## a-In$_{0.99}$Sn$_{0.01}$O$_{1.5}$
ML-r2SCAN+rVV10 results
remark: a learned potential made the glass
energy of formation ΔE$_{f}$: -1.77 eV per atom

## a-W$_{0.52}$La$_{0.23}$Zr$_{0.18}$Ti$_{0.07}$O$_{2.405}$
ML-r2SCAN+rVV10 results
remark: a learned potential made the glass
energy of formation ΔE$_{f}$: -2.86 eV per atom

## La$_{0.45}$In$_{0.24}$Sb$_{0.31}$ metallic glass
ML-r2SCAN+rVV10 results
remark: a learned potential made the glass
energy of formation ΔE$_{f}$: -0.78 eV per atom

## amorphous P$_{23.7}$Ge$_{8.3}$O$_{51.6}$N$_{16.3}$
ML-r2SCAN+rVV10 results
remark: a learned potential made the glass
energy of formation ΔE$_{f}$: -1.82 eV per atom

## amorphous Co37B55Ni8
ML-r2SCAN results
remark: a learned potential made the glass
energy of formation ΔE$_{f}$: -0.04 eV per atom

## a-Zr$_{0.39}$W$_{0.24}$Se$_{0.37}$
ML-r2SCAN+rVV10 results
remark: a learned potential made the glass
energy of formation ΔE$_{f}$: -0.71 eV per atom

## a-Ba$_{0.61}$Ti$_{0.39}$O$_{1.39}$
ML-r2SCAN+rVV10 results
remark: a learned potential made the glass
energy of formation ΔE$_{f}$: -3.29 eV per atom

## a-Ag$_{0.3}$Ta$_{0.14}$Ge$_{0.12}$Se$_{0.44}$
ML-r2SCAN+rVV10 results
remark: a learned potential made the glass
energy of formation ΔE$_{f}$: -0.25 eV per atom

## amorphous Nb64Ge21Ti15 oxide
ML-r2SCAN+rVV10 results
remark: a learned potential made the glass
energy of formation ΔE$_{f}$: -2.68 eV per atom

## amorphous Al51Sc25Hf24 oxide
ML-r2SCAN+rVV10 results
remark: a learned potential made the glass
energy of formation ΔE$_{f}$: -3.50 eV per atom

## In$_{0.65}$Nb$_{0.09}$Si$_{0.26}$ metallic glass
ML-r2SCAN results
remark: a learned potential made the glass
energy of formation ΔE$_{f}$: 0.14 eV per atom

## amorphous Hf46Zn31Zr23 oxynitride with 17% N
ML-r2SCAN+rVV10 results
remark: a learned potential made the glass
energy of formation ΔE$_{f}$: -2.87 eV per atom

## amorphous Ge47P38S15
ML-r2SCAN+rVV10 results
remark: a learned potential made the glass
energy of formation ΔE$_{f}$: 0.04 eV per atom

## a-Si$_{0.85}$Mg$_{0.11}$Al$_{0.04}$O$_{1.87}$
ML-r2SCAN+rVV10 results
remark: a learned potential made the glass
energy of formation ΔE$_{f}$: -2.97 eV per atom

## amorphous Hf64Si32Al4 oxide
ML-r2SCAN+rVV10 results
remark: a learned potential made the glass
energy of formation ΔE$_{f}$: -3.43 eV per atom

## amorphous Zn47Ge34In19 oxide
ML-r2SCAN+rVV10 results
remark: a learned potential made the glass
energy of formation ΔE$_{f}$: -1.69 eV per atom

## a-Hf$_{0.67}$B$_{0.26}$P$_{0.07}$O$_{1.905}$
ML-r2SCAN+rVV10 results
remark: a learned potential made the glass
energy of formation ΔE$_{f}$: -3.36 eV per atom

## a-Ta$_{0.53}$Zr$_{0.47}$O$_{2.265}$
ML-r2SCAN+rVV10 results
remark: a learned potential made the glass
energy of formation ΔE$_{f}$: -3.31 eV per atom

## amorphous Fe63Sr37 oxide
ML-r2SCAN+rVV10 results
remark: a learned potential made the glass
energy of formation ΔE$_{f}$: -2.47 eV per atom

## amorphous Hf59Lu35Ti6 oxide
ML-r2SCAN+rVV10 results
remark: a learned potential made the glass
energy of formation ΔE$_{f}$: -3.73 eV per atom

## a-Al$_{0.89}$Ge$_{0.11}$O$_{1.555}$
ML-r2SCAN+rVV10 results
remark: a learned potential made the glass
energy of formation ΔE$_{f}$: -3.03 eV per atom

## amorphous Ag39S46Se15
ML-r2SCAN+rVV10 results
remark: a learned potential made the glass
energy of formation ΔE$_{f}$: 0.03 eV per atom

## amorphous Cu49Hf23La20Ti8 oxide
ML-r2SCAN+rVV10 results
remark: a learned potential made the glass
energy of formation ΔE$_{f}$: -2.73 eV per atom

## a-Ge$_{0.32}$Sb$_{0.47}$S$_{0.21}$
ML-r2SCAN+rVV10 results
remark: a learned potential made the glass
energy of formation ΔE$_{f}$: 0.04 eV per atom

## a-Hf$_{0.72}$Nb$_{0.13}$Sc$_{0.09}$Zr$_{0.06}$O$_{2.02}$
ML-r2SCAN+rVV10 results
remark: a learned potential made the glass
energy of formation ΔE$_{f}$: -3.61 eV per atom

## amorphous Zr47Sr27La26 oxide
ML-r2SCAN+rVV10 results
remark: a learned potential made the glass
energy of formation ΔE$_{f}$: -3.60 eV per atom

## a-Zn$_{0.84}$Si$_{0.16}$O$_{1.16}$
ML-r2SCAN+rVV10 results
remark: a learned potential made the glass
energy of formation ΔE$_{f}$: -1.87 eV per atom

## a-Ga$_{0.25}$Ge$_{0.18}$Te$_{0.57}$
ML-r2SCAN+rVV10 results
remark: a learned potential made the glass
energy of formation ΔE$_{f}$: -0.15 eV per atom

## amorphous Si50In50 oxide
ML-r2SCAN+rVV10 results
remark: a learned potential made the glass
energy of formation ΔE$_{f}$: -2.39 eV per atom

## a-Si$_{0.22}$As$_{0.21}$Te$_{0.57}$
ML-r2SCAN+rVV10 results
remark: a learned potential made the glass
energy of formation ΔE$_{f}$: 0.06 eV per atom

## a-Zr$_{0.17}$Sb$_{0.27}$Se$_{0.56}$
ML-r2SCAN+rVV10 results
remark: a learned potential made the glass
energy of formation ΔE$_{f}$: -0.59 eV per atom

## a-Ti$_{0.34}$Pb$_{0.32}$Si$_{0.21}$La$_{0.13}$O$_{1.615}$
ML-r2SCAN+rVV10 results
remark: a learned potential made the glass
energy of formation ΔE$_{f}$: -2.84 eV per atom